Values estimated by a neural network (not simulated directly):

With ML-DFT (r2SCAN), we obtain for In2Sc2Ge2C (I4/mmm) a bulk modulus −V(∂P/∂V) of 83 GPa.
With ML-DFT (r2SCAN), we obtain for CuNb8 (I4/mmm) a bulk modulus −V(∂P/∂V) of 171 GPa.
Calculations on InCs7Ge7B8O31 (I-4) with ML-DFT (r2SCAN) yield a bulk modulus −V(∂P/∂V) of 50 GPa.
Calculations on Rh2MnTi (P4/mmm) with ML-DFT (r2SCAN) yield a bulk modulus −V(∂P/∂V) of 195 GPa.
With ML-r2SCAN+U, we obtain for Mn3Nb(PO4)6 (R3) a bulk modulus −V(∂P/∂V) of 66 GPa.
Calculations on YZr2Cu2SnP3Rh6 (I-4m2) with ML-DFT (r2SCAN) yield a bulk modulus −V(∂P/∂V) of 178 GPa.
With ML-DFT (r2SCAN), we obtain for Cu2CdBiSe4 (I-42m) a bulk modulus −V(∂P/∂V) of 55 GPa.
With ML-DFT (r2SCAN), we obtain for PdSc2GeSi (C2/m) a bulk modulus −V(∂P/∂V) of 116 GPa.
With ML-DFT (r2SCAN), we obtain for Ga10InZn (P-62c) a bulk modulus −V(∂P/∂V) of 57 GPa.
Calculations on Zn3HfSc2 (P4/mmm) with ML-DFT (r2SCAN) yield a bulk modulus −V(∂P/∂V) of 94 GPa.
Calculations on BaWO3 (P21/m) with ML-r2SCAN+U yield a bulk modulus −V(∂P/∂V) of 132 GPa.
Calculations on PdIrCa2N (P4/mmm) with ML-DFT (r2SCAN) yield a bulk modulus −V(∂P/∂V) of 85 GPa.